ML-r²SCAN+D4, from the Fermi surface predicts that tetragonal ZrCuAs (P4/nmm) has a mean free-carrier plasma frequency ωpl of 3.41 eV.
ML-r²SCAN predicts that Bi at infinite dilution in gold has a solution energy referenced to the solute's elemental chemical potential of 0.75 eV.